1. AuPd5Rh4 (space group Cmmm): ML-r2SCAN electrical resistivity at 300 K 15.0 μΩ·cm
2. Co4Ni4Pd (space group I4/mmm): ML-r2SCAN electrical resistivity at 300 K 2.85 μΩ·cm
3. Sr2InSnN (space group P21/m): ML-r2SCAN electrical resistivity at 300 K 85 μΩ·cm
4. Co3Ge4Zn3 (space group #229): ML-r2SCAN electrical resistivity at 300 K 30.7 μΩ·cm
5. Al4BeRh11Ta3Ti3 (space group #111): ML-r2SCAN electrical resistivity at 300 K 39.8 μΩ·cm
6. LiSbTe (space group #129): ML-PBEsol + spin-orbit coupling electrical resistivity at 300 K 33.1 μΩ·cm
7. Al2MoO (space group #129): ML-r2SCAN electrical resistivity at 300 K 25.9 μΩ·cm
8. O3Y4 (space group #12): ML-r2SCAN electrical resistivity at 300 K 79 μΩ·cm
9. CaZr4Fe2Ge2 (space group Fmmm): ML-PBEsol electrical resistivity at 300 K 104 μΩ·cm
10. BiCu3Ni4O12 (space group P42/mmc): ML-PBEsol electrical resistivity at 300 K 34.8 μΩ·cm
11. Au2LaPd3Y3 (space group #5): ML-r2SCAN electrical resistivity at 300 K 45.7 μΩ·cm
12. Ca6Co7CuSi8 (space group Cmmm): ML-r2SCAN electrical resistivity at 300 K 29.0 μΩ·cm
13. GeS2Sc4V (space group #139): ML-r2SCAN electrical resistivity at 300 K 59 μΩ·cm
14. Mg2Si2Sr (space group #139): ML-r2SCAN electrical resistivity at 300 K 42.3 μΩ·cm
15. As3Sn (space group #166): ML-PBEsol + spin-orbit coupling electrical resistivity at 300 K 30.3 μΩ·cm
16. CaTaC2 (space group R-3m): ML-r2SCAN electrical resistivity at 300 K 32.9 μΩ·cm